Output of a DFT surrogate for real and hypothetical materials (not first-principles results)

formula; symmetry; system; functional; remark; result
NbCrPd6; No. 123; pair of Cr_Pd and Pd_Cr antisite defects, charge: 0; ML-r2SCAN meta-GGA; -; energy to exchange two nearby atoms 0.5 eV
GeB2Te; I-42d; Ge on B's site; ML-HSE06 hybrid DFT; further charges may be stable; transition level above valence band (+1/0) 1.2 eV
amorphous GeSbS (atomic ratio Ge:Sb:S = 19:50:31); -; -; ML-r2SCAN+rVV10; a learned potential made the glass; Young's modulus 31 GPa
CaZn2Sb2; No. 164; Co_Sb center; ML-r2SCAN+rVV10 with HSE06 band edges; further charges may be stable; transition level above valence band (0/-1) 0.1 eV